Estimated by a model fitted to DFT

We ran ML-predicted r2SCAN+rVV10 on BaSnF6(10-10) [R-3]/BeSe(100) [F-43m] and found that its interface separation energy is 0.8 J/m^2.
We ran ML-predicted r2SCAN+rVV10 on ZrMo2(111) [Fd-3m]/CoSi2(110) [Fm-3m] and found that its interface separation energy is 4.6 J/m^2.
When Si(110) [Fd-3m]/RbNdSe2(10-14) [R-3m] is calculated with ML-predicted r2SCAN+rVV10, the interface separation energy is 0.7 J/m^2.
When NiPS3(001) [C2/m]/InF3(01-12) [R-3c] is calculated with ML-predicted r2SCAN+rVV10, the interface separation energy is 0.4 J/m^2.
We ran ML-predicted r2SCAN+rVV10 on TiIr3(111) [Pm-3m]/SrCaGe(001) [Pnma] (remark: this method failed a lab check: work of separation) and found that its interface separation energy is 2.5 J/m^2.
We ran ML-predicted r2SCAN+rVV10 on Ru(10-10) [P6_3/mmc]/CoSn2(110) [I4/mcm] and found that its interface separation energy is 3.9 J/m^2.
When GdSb(100) [Fm-3m]/Ta2Ni(110) [I4/mcm] is calculated with ML-predicted r2SCAN+rVV10, the interface separation energy is 3.1 J/m^2.
We ran ML-predicted r2SCAN+rVV10 on Co(0001) in contact with Zr-terminated Zr2SnC(0001) (remark: this method has passed no lab check, and failed one on pairs that react) and found that its work of interfacial separation per unit area is 4.6 J/m^2.
When HoMg(100) [Pm-3m]/ThS2(100) [Pnma] is calculated with ML-predicted r2SCAN+rVV10 (remark: this method failed a lab check: work of separation), the interface separation energy is 2.2 J/m^2.
We ran ML-predicted r2SCAN+rVV10 on Rh(001) in contact with MgO(110) (remark: this method failed a lab check: a work of adhesion's change between two substrates) and found that its work of interfacial separation per unit area is 2.1 J/m^2.
When ZrRu(100) [Pm-3m]/Ca3PN(110) [Pm-3m] is calculated with ML-predicted r2SCAN+rVV10 (remark: this method failed a lab check: work of separation), the interface separation energy is 1.8 J/m^2.
When Fe(110) [Im-3m]/Fe3Al2Si4(021) [Cmcm] is calculated with ML-predicted r2SCAN+rVV10, the interface separation energy is 4.3 J/m^2.
When Co2FeAl(111) [Fm-3m]/LaS(100) [Fm-3m] is calculated with ML-predicted r2SCAN+rVV10, the interface separation energy is 2 J/m^2.
We ran ML-predicted r2SCAN+rVV10 on Pbcn Mo2C(101) on P21/m MoTe2(001) and found that its interface separation energy is 1.9 J/m^2.
We ran ML-predicted r2SCAN+rVV10 on Ta2N(0001) [P-31m]/Hf2S(0001) [P6_3/mmc] and found that its interface separation energy is 5 J/m^2.
We ran ML-predicted r2SCAN+rVV10 on P63/mmc Co(0001) on Pm-3m TiIr3(111) and found that its interface separation energy is 4.6 J/m^2.